CaSnO3/CaTiO3 on SrHf0.25Ti0.75O3(001) by an ML model of a dielectric-dependent hybrid with spin–orbit coupling (remark: this method failed a lab check) → hole barrier from CaSnO$_{3}$ into CaTiO$_{3}$ -0.92 eV
AgNbO$_{3}$/KNb$_{0.5}$Sb$_{0.5}$O$_{3}$ (substrate: LaYO$_{3}$(001)) by an ML model of a dielectric-dependent hybrid with spin–orbit coupling (remark: this method failed a lab check) → hole barrier from AgNbO$_{3}$ into KNb$_{0.5}$Sb$_{0.5}$O$_{3}$ 0.81 eV
LaSc0.75Y0.25O3/KTa0.75Nb0.25O3 on PrScO3(001) by an ML model of a dielectric-dependent hybrid with spin–orbit coupling (remark: this method failed a lab check) → hole barrier from LaSc$_{0.75}$Y$_{0.25}$O$_{3}$ into KTa$_{0.75}$Nb$_{0.25}$O$_{3}$ -0.10 eV
β-Ga$_{2}$O$_{3}$/β-Al$_{1.5}$Ga$_{0.5}$O$_{3}$ (substrate: β-Al$_{0.75}$Ga$_{1.25}$O$_{3}$(010)) by an ML model of a dielectric-dependent hybrid with spin–orbit coupling (remark: this method failed a lab check) → hole barrier from β-Ga$_{2}$O$_{3}$ into β-Al$_{1.5}$Ga$_{0.5}$O$_{3}$ 0.13 eV
PbTiO$_{3}$/Ba$_{0.5}$Sr$_{0.5}$TiO$_{3}$ (substrate: BaSn$_{0.5}$Ti$_{0.5}$O$_{3}$(001)) by an ML model of a dielectric-dependent hybrid with spin–orbit coupling (remark: this method failed a lab check) → hole barrier from PbTiO$_{3}$ into Ba$_{0.5}$Sr$_{0.5}$TiO$_{3}$ 0.73 eV
BaHf$_{0.75}$Ti$_{0.25}$O$_{3}$/KNbO$_{3}$ (substrate: KNbO$_{3}$(001)) by an ML model of a dielectric-dependent hybrid with spin–orbit coupling (remark: this method failed a lab check) → hole barrier from BaHf$_{0.75}$Ti$_{0.25}$O$_{3}$ into KNbO$_{3}$ -0.21 eV
BaTiO$_{3}$/Sr$_{0.5}$Pb$_{0.5}$HfO$_{3}$ (substrate: PbHfO$_{3}$(001)) by an ML model of a dielectric-dependent hybrid with spin–orbit coupling (remark: this method failed a lab check) → hole barrier from BaTiO$_{3}$ into Sr$_{0.5}$Pb$_{0.5}$HfO$_{3}$ -0.39 eV
β-AlIn$_{0.5}$Ga$_{0.5}$O$_{3}$/β-Al$_{1.5}$Ga$_{0.5}$O$_{3}$ (substrate: β-Al$_{0.5}$In$_{0.25}$Ga$_{1.25}$O$_{3}$(010)) by an ML model of a dielectric-dependent hybrid with spin–orbit coupling (remark: this method failed a lab check) → hole barrier from β-AlIn$_{0.5}$Ga$_{0.5}$O$_{3}$ into β-Al$_{1.5}$Ga$_{0.5}$O$_{3}$ 0.10 eV
K$_{0.5}$Ag$_{0.5}$SbO$_{3}$/BaSn$_{0.5}$Ge$_{0.5}$O$_{3}$ (substrate: PrScO$_{3}$(001)) by an ML model of a dielectric-dependent hybrid with spin–orbit coupling (remark: this method failed a lab check) → hole barrier from K$_{0.5}$Ag$_{0.5}$SbO$_{3}$ into BaSn$_{0.5}$Ge$_{0.5}$O$_{3}$ 0.56 eV
Ba$_{0.5}$Sr$_{0.5}$TiO$_{3}$/K$_{0.5}$Na$_{0.5}$Ta$_{0.5}$Nb$_{0.5}$O$_{3}$ (substrate: LaScO$_{3}$(001)) by an ML model of a dielectric-dependent hybrid with spin–orbit coupling (remark: this method failed a lab check) → hole barrier from Ba$_{0.5}$Sr$_{0.5}$TiO$_{3}$ into K$_{0.5}$Na$_{0.5}$Ta$_{0.5}$Nb$_{0.5}$O$_{3}$ 0.23 eV
LaScO$_{3}$/KTaO$_{3}$ (substrate: KTa$_{0.25}$Sb$_{0.75}$O$_{3}$(001)) by an ML model of a dielectric-dependent hybrid with spin–orbit coupling (remark: this method failed a lab check) → hole barrier from LaScO$_{3}$ into KTaO$_{3}$ 0.18 eV
PbHf$_{0.25}$Ti$_{0.75}$O$_{3}$/Sr$_{0.5}$Ca$_{0.5}$Zr$_{0.75}$Ti$_{0.25}$O$_{3}$ (substrate: Ba$_{0.5}$Pb$_{0.5}$TiO$_{3}$(001)) by an ML model of a dielectric-dependent hybrid with spin–orbit coupling (remark: this method failed a lab check) → hole barrier from PbHf$_{0.25}$Ti$_{0.75}$O$_{3}$ into Sr$_{0.5}$Ca$_{0.5}$Zr$_{0.75}$Ti$_{0.25}$O$_{3}$ 1.38 eV
PbTiO$_{3}$/LaAlO$_{3}$ (substrate: YAlO$_{3}$(001)) by an ML model of a dielectric-dependent hybrid with spin–orbit coupling (remark: this method failed a lab check) → hole barrier from PbTiO$_{3}$ into LaAlO$_{3}$ 1.36 eV
PbSnO3/CaZrO3 on LaAl0.5Sc0.5O3(001) by an ML model of a dielectric-dependent hybrid with spin–orbit coupling (remark: this method failed a lab check) → hole barrier from PbSnO$_{3}$ into CaZrO$_{3}$ 0.93 eV
SrHf$_{0.75}$Ti$_{0.25}$O$_{3}$/BaHf$_{0.25}$Ge$_{0.75}$O$_{3}$ (substrate: SrTiO$_{3}$(001)) by an ML model of a dielectric-dependent hybrid with spin–orbit coupling (remark: this method failed a lab check) → hole barrier from SrHf$_{0.75}$Ti$_{0.25}$O$_{3}$ into BaHf$_{0.25}$Ge$_{0.75}$O$_{3}$ -0.17 eV
β-Al0.75In0.25GaO3/β-Al1.25In0.5Ga0.25O3 on β-Ga2O3(001) by an ML model of a dielectric-dependent hybrid with spin–orbit coupling (remark: this method failed a lab check) → hole barrier from β-Al$_{0.75}$In$_{0.25}$GaO$_{3}$ into β-Al$_{1.25}$In$_{0.5}$Ga$_{0.25}$O$_{3}$ 0.07 eV
β-In$_{0.5}$Ga$_{1.5}$O$_{3}$/β-AlGaO$_{3}$ (substrate: β-Ga$_{2}$O$_{3}$(001)) by an ML model of a dielectric-dependent hybrid with spin–orbit coupling (remark: this method failed a lab check) → hole barrier from β-In$_{0.5}$Ga$_{1.5}$O$_{3}$ into β-AlGaO$_{3}$ 0.24 eV
β-Ga2O3/β-Al1.25In0.5Ga0.25O3 on β-Al1.5Ga0.5O3(001) by an ML model of a dielectric-dependent hybrid with spin–orbit coupling (remark: this method failed a lab check) → hole barrier from β-Ga$_{2}$O$_{3}$ into β-Al$_{1.25}$In$_{0.5}$Ga$_{0.25}$O$_{3}$ -0.02 eV
β-Al1.5In0.5O3/β-Al0.5Ga1.5O3 on β-Al0.75Ga1.25O3(−201) by an ML model of a dielectric-dependent hybrid with spin–orbit coupling (remark: this method failed a lab check) → hole barrier from β-Al$_{1.5}$In$_{0.5}$O$_{3}$ into β-Al$_{0.5}$Ga$_{1.5}$O$_{3}$ 0.06 eV
K0.5Ag0.5Ta0.75Nb0.25O3/LaScO3 on PrScO3(001) by an ML model of a dielectric-dependent hybrid with spin–orbit coupling (remark: this method failed a lab check) → hole barrier from K$_{0.5}$Ag$_{0.5}$Ta$_{0.75}$Nb$_{0.25}$O$_{3}$ into LaScO$_{3}$ 0.31 eV
β-ScGaO$_{3}$/β-Al$_{0.75}$In$_{0.25}$GaO$_{3}$ (substrate: β-Ga$_{2}$O$_{3}$(010)) by an ML model of a dielectric-dependent hybrid with spin–orbit coupling (remark: this method failed a lab check) → hole barrier from β-ScGaO$_{3}$ into β-Al$_{0.75}$In$_{0.25}$GaO$_{3}$ 0.10 eV
K$_{0.5}$Ag$_{0.5}$NbO$_{3}$/NaSbO$_{3}$ (substrate: LSAT(001)) by an ML model of a dielectric-dependent hybrid with spin–orbit coupling (remark: this method failed a lab check) → hole barrier from K$_{0.5}$Ag$_{0.5}$NbO$_{3}$ into NaSbO$_{3}$ 1.56 eV
BaSnO$_{3}$/K$_{0.5}$Ag$_{0.5}$NbO$_{3}$ (substrate: SrTiO$_{3}$(001)) by an ML model of a dielectric-dependent hybrid with spin–orbit coupling (remark: this method failed a lab check) → hole barrier from BaSnO$_{3}$ into K$_{0.5}$Ag$_{0.5}$NbO$_{3}$ -1.00 eV
BaSnO$_{3}$/PbTiO$_{3}$ (substrate: PbHf$_{0.75}$Ti$_{0.25}$O$_{3}$(001)) by an ML model of a dielectric-dependent hybrid with spin–orbit coupling (remark: this method failed a lab check) → hole barrier from BaSnO$_{3}$ into PbTiO$_{3}$ -1.58 eV